A fitted model's guesses for real and hypothetical materials (not first-principles results)

Formula	Functional	Remark	Interlayer separation energy [J/m2]
NbS₂Br₂ bilayer	ML-r2SCAN+rVV10	this method failed a lab check	0.224
ZrGaBr bilayer	ML-r2SCAN+rVV10	this method failed a lab check	0.297
NbOTe₂ bilayer	ML-r2SCAN+rVV10	this method failed a lab check	0.347
SnVHO₃ bilayer	ML-r2SCAN+rVV10	this method failed a lab check	0.560
MnCoTe₄ bilayer	ML-r2SCAN+rVV10	this method failed a lab check	0.512
bilayer ZnTeO3(H2O)	ML-r2SCAN+rVV10	this method failed a lab check	0.382
HfNI bilayer	ML-r2SCAN+rVV10	this method failed a lab check	0.277
MnB₂S₄ bilayer	ML-r2SCAN+rVV10	this method failed a lab check	0.314